Surrogate-model predictions

crystal & symmetry & system & functional & result \\
\hline
h-BN & P63/mmc & Sb on B's site next to interstitial Ni & ML-HSE06 & pair binding energy for Sb_B⁻ + Ni_i⁰ -> (Sb_B–Ni_i)⁻ (> 0 is attractive) 1.86 eV \\
cubic BAs & F-43m, cubic & Zr_B-Mn_B complex & surrogate HSE06 & pair binding energy for EF at the VBM (> 0 is attractive) 0.13 eV \\